Estimated by a model fitted to DFT

With estimated HSE06, we obtain for Hf on Ga's site next to Hf on Ga's site in wurtzite GaN (remark: shallow levels aren't counted) a CBM-referenced depth of ε(+2/+1) of 0.21 eV. With surrogate HSE06, we obtain for the Si vacancy and the Pd-on-Si substitution side by side in diamond cubic Si (remark: shallow levels aren't counted) a -1/-2 thermodynamic level below the CBM of 0.32 eV. Calculations on Be at a Si site next to an extra, interstitial N atom in α-quartz SiO2 [P3221] with ML-HSE06 (remark: shallow levels aren't counted) yield a transition level below conduction band (+2/+1) of 7.29 eV. Calculations on the Ag_Zr-Ta_Zr complex in monoclinic ZrO2 [P21/c] with ML-HSE06 (remark: shallow levels aren't counted) yield an energy of the -2/-3 transition below the conduction band bottom of 0.06 eV. Calculations on substitutional Sn on the Si sublattice beside an In atom occupying a Si site in β-Si3N4 with ML-predicted HSE06 (remark: shallow levels aren't counted) yield an energy of the -1/-3 transition below the conduction band bottom of 1.18 eV.